Surrogate-model predictions for possibly hypothetical materials:

Compound; Symmetry; Case; Method; Remark; Result
Ba4Te3S; Pmn21, orthorhombic; (010) surface; ML-r2SCAN+rVV10; -; surface energy γ 0.43 J/m^2
Al2Fe3Si3; P-1, triclinic; silicon vacancy, in the growth that favours it most; ML-r2SCAN with HSE06 band edges; further charges may be stable; energy of defect formation with the Fermi level at the gap centre 0.93 eV
AlxGa1−xAs (x = 0.875)/In0.3125Ga0.6875As0.625Sb0.375, strained to GaSb (001); -; -; ML-HSE06+SOC; this method failed a lab check; electron barrier from Al0.875Ga0.125As into In0.3125Ga0.6875As0.625Sb0.375 -0.48 eV
Pt2MgBaO6; C2/m, monoclinic; (001) surface, from the bulk band edges; ML-r²SCAN; -; ionization energy 2.44 eV
bcc strontium; -; Ir in dilute solid solution; ML-r²SCAN; -; enthalpy of dissolution of the solute from its elemental form 0.38 eV
Tl3Mg3Sc2; Pmmm, orthorhombic; neutral thallium vacancy, Tl-rich; ML-r²SCAN; -; formation energy 1.30 eV
bcc tungsten; -; Hf in dilute solid solution; ML-r²SCAN; -; enthalpy of dissolution of the solute from its elemental form -0.17 eV
In0.125Ga0.875As0.125Sb0.875/GaSb on In0.3125Ga0.6875Sb(001); -; -; ML-HSE06+SOC; this method failed a lab check; electron barrier from In0.125Ga0.875As0.125Sb0.875 into GaSb 0.20 eV
amorphous In33Sb13Te50Ge4; -; -; ML-r2SCAN with HSE06's shift; "a learned potential made the glass; this method failed a lab check"; estimated optical band gap (Tauc) 0.66 eV
WMnCeNaO6; R3m, rhombohedral; -; ML-HSE; -; estimated E_g 2.35 eV
SnMgLi2Te4; I-42m, tetragonal; neutral tellurium vacancy, Te-rich; ML-r²SCAN; -; formation energy 1.73 eV
amorphous SiO2/HfO2 with an oxide layer of 50% Ce and 50% Sc, at 3.6×10¹⁴ cations/cm²; -; -; ML-r²SCAN; "a learned potential made the glass; this method failed a lab check; the HfO2 is largely crystalline"; threshold voltage shift ΔV_th -0.382 V